crystal, method, remark, formation energy [eV/atom]
amorphous Ge0.15Si0.43As0.31Te0.11, ML-r²SCAN+D3, a learned potential made the glass, -0.1
"amorphous tantalum gallium yttrium oxynitride (Ga/(Ta+Ga+Y) = 0.36, Y/(Ta+Ga+Y) = 0.09, N/(N+O) = 0.35)", ML-r²SCAN, a learned potential made the glass, -2.1
amorphous Ge0.33Sb0.08Te0.35Se0.24, ML-r²SCAN+D3, a learned potential made the glass, 0.0
"amorphous silicon aluminum yttrium oxynitride (Al/(Si+Al+Y) = 0.26, Y/(Si+Al+Y) = 0.12, N/(N+O) = 0.23)", ML-r²SCAN, a learned potential made the glass, -2.6
amorphous Sc52Sb38Ta10 oxide, ML-r²SCAN, a learned potential made the glass, -2.7
amorphous Sc0.4Ta0.35Si0.25O1.975, ML-r²SCAN, a learned potential made the glass, -3.2
amorphous Ga83Sc17 oxide, ML-r²SCAN, a learned potential made the glass, -2.5
amorphous Si63Ta23Al14 oxynitride with 27% N, ML-r²SCAN, a learned potential made the glass, -2.3
amorphous Ge0.15As0.12Te0.65Se0.08, ML-r²SCAN+D3, a learned potential made the glass, 0.1
"amorphous silicon aluminum titanium oxynitride (Al/(Si+Al+Ti) = 0.36, Ti/(Si+Al+Ti) = 0.12, N/(N+O) = 0.38)", ML-r²SCAN, a learned potential made the glass, -2.2
amorphous Ge0.06As0.52Se0.11S0.31, ML-r²SCAN+D3, a learned potential made the glass, 0.0
amorphous Si0.2Sb0.28S0.52, ML-r²SCAN+D3, a learned potential made the glass, -0.4
"amorphous silicon yttrium lanthanum oxynitride (Y/(Si+Y+La) = 0.26, La/(Si+Y+La) = 0.23, N/(N+O) = 0.4)", ML-r²SCAN, a learned potential made the glass, -2.6
amorphous Ga0.16Sb0.17Te0.53Se0.14, ML-r²SCAN+D3, a learned potential made the glass, -0.2
amorphous Ge12Sb52S36, ML-r²SCAN+D3, a learned potential made the glass, -0.1
amorphous Ti62Si30Y8 oxide, ML-r²SCAN, a learned potential made the glass, -3.0
amorphous Al0.46Sc0.32Ti0.17Si0.05O1.61, ML-r²SCAN, a learned potential made the glass, -3.3
amorphous Te0.85Ta0.15O2.08, ML-r²SCAN, a learned potential made the glass, -1.6
amorphous Si0.17Te0.56Se0.27, ML-r²SCAN+D3, a learned potential made the glass, -0.1
amorphous Ga56Si15Se29, ML-r²SCAN+D3, a learned potential made the glass, -0.4
amorphous Ge0.39Si0.16Se0.45, ML-r²SCAN+D3, a learned potential made the glass, -0.1
amorphous Ge0.44Si0.07Sb0.13Se0.36, ML-r²SCAN+D3, a learned potential made the glass, -0.1
amorphous Ge30Si19Se41S10, ML-r²SCAN+D3, a learned potential made the glass, -0.2
amorphous Y0.58La0.22Si0.2O1.6, ML-r²SCAN, a learned potential made the glass, -3.5
amorphous As35Ge5Se29Te31, ML-r²SCAN+D3, a learned potential made the glass, 0.0
"amorphous silicon aluminum lanthanum oxynitride (Al/(Si+Al+La) = 0.44, La/(Si+Al+La) = 0.08, N/(N+O) = 0.35)", ML-r²SCAN, a learned potential made the glass, -2.4
amorphous Ga0.11Ge0.03As0.25Te0.5Se0.11, ML-r²SCAN+D3, a learned potential made the glass, 0.0
amorphous As66Al21Sc13 oxide, ML-r²SCAN, a learned potential made the glass, -2.3
amorphous Si75Ti25 oxynitride with 11% N, ML-r²SCAN, a learned potential made the glass, -2.7
amorphous S81Al19 oxynitride with 29% N, ML-r²SCAN, a learned potential made the glass, -1.8
amorphous Al65Si19La16 oxide, ML-r²SCAN, a learned potential made the glass, -3.2
amorphous Ge0.21Si0.04Te0.65Se0.1, ML-r²SCAN+D3, a learned potential made the glass, 0.0